ML-r2SCAN+U shifted to the HSE06 gap predicts that La₂MgFeO₅ [P-1] has a zero-frequency electronic birefringence Δn(0) of 0.055.
ML-r2SCAN+rVV10 shifted to the HSE06 gap predicts that C₁₇H₁₃ClO₂Te [P-1] has a zero-frequency electronic birefringence Δn(0) of 0.37.